# Values estimated by a neural network for materials that may not exist

1. amorphous tantalum titanium oxide (Ti/(Ta+Ti) = 0.19): ML-r2SCAN meta-GGA (remark: a learned potential made the glass) static dielectric constant ε$_{0}$ 20.7
2. amorphous Si$_{0.087}$B$_{0.489}$N$_{0.424}$:H (8 at.% H, 2.748 g/cm3): ML-r2SCAN meta-GGA (remark: a learned potential made the glass) static dielectric constant ε$_{0}$ 9.5
3. amorphous Si-Ba-B-O-N (cation ratio Si:Ba:B = 50:37:13, N/(N+O) = 0.1): ML-r2SCAN meta-GGA (remark: a learned potential made the glass) static dielectric constant ε$_{0}$ 9.3
4. amorphous tellurium tin silicon oxide (Te$_{0.84}$Sn$_{0.11}$Si$_{0.05}$O$_{2}$): ML-r2SCAN meta-GGA (remark: a learned potential made the glass) static dielectric constant ε$_{0}$ 20.0
5. amorphous Si–Te–S (24 at.% Si, 58 at.% Te and 18 at.% S): ML-r2SCAN meta-GGA (remark: a learned potential made the glass) static dielectric constant ε$_{0}$ 12.1
6. amorphous Sb29As20Se51: ML-r2SCAN meta-GGA (remark: a learned potential made the glass) static dielectric constant ε$_{0}$ 21.9
7. amorphous Ge–As–Te–Se (23 at.% Ge, 18 at.% As, 32 at.% Te and 27 at.% Se): ML-r2SCAN meta-GGA (remark: a learned potential made the glass) static dielectric constant ε$_{0}$ 15.6
8. amorphous Na44Hf30Si26 oxide: ML-r2SCAN meta-GGA (remark: a learned potential made the glass) static dielectric constant ε$_{0}$ 9.5
9. amorphous AlSiCaO$_{x}$ (Al:Si:Ca = 59:37:4): ML-r2SCAN meta-GGA (remark: a learned potential made the glass) static dielectric constant ε$_{0}$ 6.64
10. amorphous lanthanum silicon oxide (Si/(La+Si) = 0.08): ML-r2SCAN meta-GGA (remark: a learned potential made the glass) static dielectric constant ε$_{0}$ 25.4
11. amorphous bismuth aluminum oxide (Bi$_{0.83}$Al$_{0.17}$O$_{1.5}$): ML-r2SCAN meta-GGA (remark: a learned potential made the glass) static dielectric constant ε$_{0}$ 22.9
12. amorphous SiN (atomic ratio Si:N = 68:32, 2.671 g/cm3): ML-r2SCAN meta-GGA (remark: a learned potential made the glass) static dielectric constant ε$_{0}$ 14.4
13. amorphous B-Si-Ba-O-N (cation ratio B:Si:Ba = 45:42:13, N/(N+O) = 0.48): ML-r2SCAN meta-GGA (remark: a learned potential made the glass) static dielectric constant ε$_{0}$ 6.87
14. amorphous SiBiO$_{x}$ (Si:Bi = 58:42): ML-r2SCAN meta-GGA (remark: a learned potential made the glass) static dielectric constant ε$_{0}$ 11.0
15. amorphous ZrYMgO$_{x}$ (Zr:Y:Mg = 56:41:3): ML-r2SCAN meta-GGA (remark: a learned potential made the glass) static dielectric constant ε$_{0}$ 21.6
16. amorphous Ge–P–Se (10 at.% Ge, 16 at.% P and 74 at.% Se): ML-r2SCAN meta-GGA (remark: a learned potential made the glass) static dielectric constant ε$_{0}$ 9.2